Estimates for ideal, clean interfaces

Within estimated r²SCAN+rVV10, CaZnF4(001) grown on Zn3Mo2O9(001) is found to have an interfacial work of separation of 0.9 J/m2.
LaPd3(110) grown on CdGeAs2(110) was studied in estimated r²SCAN+rVV10 (remark: this method failed a lab check: work of separation), where its interfacial work of separation equals 2.2 J/m2.
WC(10-11) grown on hexagonal CdS(10-10) was studied in estimated r²SCAN+rVV10 (remark: this method failed a lab check: work of separation), where its interfacial work of separation equals 1.7 J/m2.
Pd(001) bonded to MgF2(100) was studied in estimated r²SCAN+rVV10 (remark: this method failed a lab check: a work of adhesion's change between two substrates), where its interfacial work of separation equals 0.4 J/m2.